Compound & Space group & Functional & Electron effective mass [electron masses] \\
\hline
Rb6H10PtW & Cmme & ML-r²SCAN & 1.1 \\
tetragonal La$_2$SeSF$_2$ & P4mm & ML-r²SCAN & 0.5 \\
tetragonal Ba$_3$Hf$_2$O$_7$ & I4/mmm & ML-r²SCAN & 0.6 \\
hexagonal Sr$_{15}$Mg$_2$NiO$_{18}$ & P$\bar{6}$ & ML-HSE06+SOC & 7 \\
Li4Ge4Sb2Te9 & P21 & ML-r2SCAN, without spin-orbit coupling, over all directions & 0.4 \\
triclinic C$_{24}$H$_{38}$Cu$_4$I$_6$F$_4$O$_4$ & P$\bar{1}$ & ML-r2SCAN+rVV10 & 5 \\
rhombohedral KNa$_2$Ag$_3$As$_2$ & R$\bar{3}$m & ML-r2SCAN+rVV10 & 0.20 \\
cubic Tl$_2$TiF$_6$ & Fm$\bar{3}$m & ML-r2SCAN+U & 18 \\